Estimates for ideal, clean interfaces

Task: estimate the estimated r2SCAN+rVV10 result for Pnma IrSi(011) on C2/m NbTe2(10-1).
Answer: work of separation 0.91 J/m^2

Task: estimate the estimated r2SCAN+rVV10 result for Ir3Ge7(110)/AuZn(110).
Answer: work of separation 2.37 J/m^2

Q: What does estimated r2SCAN+rVV10 give for Zr2Ni(101)/WS2(0001) (remark: this method failed a lab check: work of separation)?
A: The work of separation is 1.38 J/m^2.

Q: What does estimated r2SCAN+rVV10 give for an Os(0001) coating on OsB2(210) (remark: this method has passed no lab check, and failed one on pairs that react)?
A: The work of separation is 4.17 J/m^2.

Q: What does estimated r2SCAN+rVV10 give for TiSi2(111) (Fddd)/TaRu(111)?
A: The work of separation is 4.54 J/m^2.

Q: What does estimated r2SCAN+rVV10 give for I4/mcm Ta2Ni(110) on R-3m Cs2O(0001) (remark: this method failed a lab check: work of separation)?
A: The work of separation is 0.64 J/m^2.

Q: What does estimated r2SCAN+rVV10 give for VB2(10-12)/PbTe(111) (remark: this method failed a lab check: work of separation)?
A: The work of separation is 1.68 J/m^2.

Task: estimate the estimated r2SCAN+rVV10 result for Mo(100)/rhombohedral GeTe(11-20) (remark: this method failed a lab check: work of separation).
Answer: work of separation 3.24 J/m^2

Task: estimate the estimated r2SCAN+rVV10 result for Au(110)/RbHoS2(11-20) (remark: this method failed a lab check: work of separation).
Answer: work of separation 1.04 J/m^2

Task: estimate the estimated r2SCAN+rVV10 result for Zr2InN(10-10)/ZrH2(112).
Answer: work of separation 2.35 J/m^2

Task: estimate the estimated r2SCAN+rVV10 result for a CuAu(101) coating on PdSi(111) (remark: this method has passed no lab check, and failed one on pairs that react).
Answer: work of separation 2.23 J/m^2

Task: estimate the estimated r2SCAN+rVV10 result for CaAg(010)/YB4(100).
Answer: work of separation 1.94 J/m^2

Q: What does estimated r2SCAN+rVV10 give for Cd(0001)/Ta3AlC2(0001)?
A: The work of separation is 3.29 J/m^2.

Q: What does estimated r2SCAN+rVV10 give for Fm-3m ZrN(100) on Fm-3m MnS(100) (remark: this method failed a lab check: work of separation)?
A: The work of separation is 1.38 J/m^2.

Task: estimate the estimated r2SCAN+rVV10 result for MnPt(001)/ZnIn2Te4(001) (remark: this method failed a lab check: work of separation).
Answer: work of separation 1.82 J/m^2

Task: estimate the estimated r2SCAN+rVV10 result for Fd-3m Ge(100) on F-43m CdS(100).
Answer: work of separation 1.49 J/m^2

Task: estimate the estimated r2SCAN+rVV10 result for rhombohedral Ga2O3(0001)/TeO2(101).
Answer: work of separation 1.16 J/m^2

Task: estimate the estimated r2SCAN+rVV10 result for ZrB12(100)/TbMg(110).
Answer: work of separation 3.19 J/m^2

Q: What does estimated r2SCAN+rVV10 give for K(110)/ZrSi2(021)?
A: The work of separation is 1 J/m^2.

Task: estimate the estimated r2SCAN+rVV10 result for Li(110)/Sr2B2O5(001) (remark: this method failed a lab check: work of separation).
Answer: work of separation 0.72 J/m^2

Task: estimate the estimated r2SCAN+rVV10 result for HoN(100)/NdAlO3(01-12).
Answer: work of separation 1.22 J/m^2

Task: estimate the estimated r2SCAN+rVV10 result for Li(110)/YH2(111).
Answer: work of separation 0.9 J/m^2

Task: estimate the estimated r2SCAN+rVV10 result for Ni3C(10-14)/Ti2N(110).
Answer: work of separation 5.59 J/m^2

Q: What does estimated r2SCAN+rVV10 give for Y2C(0001)/Sr2NI(0001) (remark: this method failed a lab check: work of separation)?
A: The work of separation is 0.47 J/m^2.